Crystal & Theory & Remark & Electron barrier height [eV] \\
\hline
SiGe (110)/NiZn interface & ML-r2SCAN with HSE06 band edges & this method failed a lab check & 0.63 \\